Estimated by a model fitted to DFT

When the Ag(001)/rock salt-type NbN(001) interface is calculated with ML-estimated r2SCAN+rVV10 (remark: this method has passed no lab check, and failed one on pairs that react), the work of separation is 1.5 J/m².
When cubic AlP(110) grown on cubic SrS(100) is calculated with ML-estimated r2SCAN+rVV10, the work of separation is 0.4 J/m².